crystal & symmetry & system & method & remark & result \\
\hline
Ag$_{24}$TaSb$_{7}$S$_{32}$ & No. 8 & Pr-for-Ag substitution & ML-r2SCAN+rVV10 with HSE06 band edges & further charges may be stable; 4f levels left out & transition level above valence band (+1/0) 1.02 eV \\
MnTaTe$_{2}$ & No. 14 & (100) facet & ML-r2SCAN meta-GGA & - & work function 4.45 eV \\
CrVO4-type thallic phosphate & - & for T = 300 K & ML-r2SCAN meta-GGA & - & isotopically pure lattice thermal conductivity 2.95 W/(m K) \\
Li$_{2}$CuMo$_{2}$O$_{8}$ & No. 2 & - & ML-HSE06 hybrid DFT & - & estimated band gap 3.73 eV \\
CaMg(SO4)2 & Fdd2 & - & ML-HSE06 hybrid DFT & - & estimated band gap 7.79 eV \\
Cd3ZnSe4 & P-43m & In on Cd's site, in the growth that favours it most & ML-r2SCAN+rVV10 with HSE06 band edges & further charges may be stable & formation energy with Fermi level in mid gap -0.44 eV \\
Lu$_{2}$VO$_{5}$ & No. 19 & - & ML-r2SCAN+U & - & estimated band gap 1.12 eV \\
RuVO$_{5}$ & No. 14 & - & ML-r2SCAN meta-GGA & - & static dielectric constant 54.9 \\
amorphous Si12As5S83 & - & - & an ML model of a learned potential & - & density 1.95 g/cm³ \\
HfCo$_{6}$Ge$_{6}$ & No. 191 & - & ML-r2SCAN meta-GGA & - & shear modulus 112 GPa \\
Li$_{2}$HfAsP & No. 127 & (100) facet & ML-r2SCAN meta-GGA & - & surface energy 0.66 J/m2 \\
HgKNi(CN)$_{4}$ & No. 15 & - & ML-r2SCAN meta-GGA & - & electron effective mass 5.7 m_e \\
Sc$_{3}$Rh$_{2}$Cu & No. 123 & - & ML-r2SCAN meta-GGA & - & shear modulus 53 GPa \\
monoclinic Ir$_{4}$Si$_{5}$ (10-1)/tetragonal CuPN$_{2}$ (110) stack & - & - & ML-r2SCAN+rVV10 & this method failed a lab check & work of separation 2.56 J/m² \\
RuSi$_{15}$F$_{64}$ & No. 215 & (110) facet & ML-r2SCAN+rVV10 & - & surface energy 0.13 J/m2 \\
melt-quenched amorphous Ta-Zr-O (cation ratio Ta:Zr = 55:45) & - & - & ML-r2SCAN+rVV10 & a learned potential made the glass & density 6.88 g/cm³ \\
beryllium selenide & No. 186 & (10-11) facet & ML-r2SCAN+rVV10 & - & surface energy 0.86 J/m2 \\
Ta & Im-3m & dilute Ba solute & ML-r2SCAN meta-GGA & - & heat of solution from its element 5.01 eV \\
PbHfO & No. 129 & (101) facet & ML-r2SCAN meta-GGA & - & work function 3.97 eV \\
Ca$_{6}$Pt$_{2}$Sn & No. 71 & - & ML-r2SCAN meta-GGA & - & bulk modulus 39.7 GPa \\
Er$_{3}$CuSiS$_{7}$ & No. 173 & (10-10) facet, from the bulk band edges & ML-HSE06 hybrid DFT & 4f levels left out & ionization potential 6.34 eV \\
Co$_{7}$Ir & No. 225 & - & ML-DFT (PBEsol) & - & resistivity at 300 K 9.2 μΩ cm \\
Ba$_{7}$Zr(BO$_{3}$)$_{6}$ & No. 148 & (11-20) facet, from the bulk band edges & ML-HSE06 hybrid DFT & - & ionization potential 4.65 eV \\
Mg$_{4}$Rh$_{7}$Sn$_{6}$ & No. 58 & - & ML-r2SCAN meta-GGA & - & shear modulus 50 GPa \\
cubic Li (111)/monoclinic CuAl (001) stack, lattice match 2 & - & - & ML-r2SCAN+rVV10 & this method failed a lab check & work of separation 2.31 J/m² \\
melt-quenched amorphous Si-La-Ta-O (cation ratio Si:La:Ta = 71:24:5) & - & - & ML-HSE06 hybrid DFT & a learned potential made the glass & estimated gap with tail states 5.69 eV \\
Er2ZnS4 & Pnma & Co on S's site & an ML model of the study of a defect (r2SCAN, against HSE06's band edges) & further charges may be stable & defect's formation energy in mid-gap, under the growth that favours it 2.67 eV \\
Sc2O3 & Pbcn & Sc migration by the vacancy mechanism, charge: 3, path: the easiest & ML-HSE06 on a learned potential's paths & - & migration barrier 2.07 eV \\
Y$_{3}$Cr$_{2}$B$_{6}$ & No. 12 & - & ML-HSE06 hybrid DFT & - & estimated band gap 0.00 eV \\
Sr$_{6}$Fe$_{3}$Ag$_{2}$GeO$_{16}$ & No. 46 & - & ML-HSE06 hybrid DFT & - & estimated band gap 0.00 eV \\
Zr$_{2}$In$_{3}$Co$_{30}$Ge$_{6}$B$_{9}$ & No. 6 & - & ML-r2SCAN meta-GGA & - & plasma frequency 1.62 eV \\
In$_{0.8125}$Ga$_{0.1875}$As$_{0.6875}$P$_{0.3125}$/AlAs$_{0.875}$P$_{0.125}$ on a (001) GaSb substrate & - & - & ML-HSE06 + spin-orbit coupling & this method failed a lab check & hole barrier from the first layer into the second 0.19 eV \\